Ba3Ga3N5 [P-1, #2] was studied in ML-r2SCAN meta-GGA (remark: without LO-TO splitting), where its top zone-centre optical mode equals 666 cm^-1.
Within an ML model of a dielectric-dependent hybrid with spin–orbit coupling, the interface of β-Ga2O3 with β-Ga0.75Al1.25O3 on β-Ga2O3(001) (remark: this method failed a lab check) is found to have a barrier height for electrons going from β-Ga2O3 to β-Al1.25Ga0.75O3 of 1.09 eV.
Sb(0001) on MgWO4(010) (wolframite structure) was studied in ML-r2SCAN+rVV10 with HSE06 band edges, where its φBn equals 1.33 eV.
amorphous As0.14Se0.86 was studied in ML-r2SCAN+rVV10 (remark: a learned potential made the glass), where its formation energy per atom (E_form) equals 0.06 eV per atom.
Within ML-r2SCAN and r2SCAN+rVV10, ordered SiTe1.5S0.5 [Cm, #8] is found to have a total (electronic + ionic) dielectric constant of 7.3.
Within ML-r2SCAN+rVV10 with HSE06 band edges, monolayer WSSe (Se side down) on Td-WTe2 (remark: this method failed a lab check) is found to have a φBn of 1.26 eV.
Within ML-r2SCAN and r2SCAN+rVV10, Sr2H2SeSI2 [P63mc, #186] is found to have an ε∞ of 3.53.
Within ML-r2SCAN+rVV10 with HSE06 band edges, Co(0001) bonded to polar orthorhombic hafnia-structured HfO2(100) is found to have a φBn of 2.08 eV.
ML α-In2Se3 (octahedral In down) on a Cu(100) electrode was studied in ML-r2SCAN+rVV10, where its rigid work of separation equals 1.58 J/m².
Within ML-r2SCAN+rVV10, Ba14In2Si7Te15Se19 [Pc, #7] (300 K) is found to have a lattice thermal conductivity κl in the absence of isotopic disorder of 0.38 W/(m K).
the interface of Ge0.875Si0.125 with Ga0.9375In0.0625As on AlAs(001) was studied in ML-HSE06 with spin–orbit coupling (remark: this method failed a lab check), where its barrier height for electrons going from Si0.125Ge0.875 to In0.0625Ga0.9375As equals -0.11 eV.
Within ML-r2SCAN+rVV10 with HSE06 band edges, P63/m Ba4Ta2O9(0001) on Fm-3m NiO(100) is found to have a barrier height for holes going from Ba4Ta2O9 to NiO of 1.23 eV.
the Y2PtAl8 (103) surface [P4/mmm, #123] was studied in an ML model of the study of adsorption in HSE06+D4 (starting from r2SCAN's structures), where its oxygen adsorption energy E_ads at the HSE06-D4 level equals -2.43 eV.
the Nb2Fe4Au3O15 (100) surface [C2/c, #15] (from the bulk band edges) was studied in ML-r2SCAN+U, where its ionization energy equals 6.10 eV.
Within ML-HSE06 hybrid DFT, Sr2HfSnO6 [R3m, #160] is found to have an estimated bandgap of 5.60 eV.
R-3m KTbS2(0001) on P21/c Ag2SiS3(001) was studied in ML-r2SCAN+rVV10 with HSE06 band edges (remark: 4f levels left out), where its barrier height for holes going from KTbS2 to Ag2SiS3 equals 0.67 eV.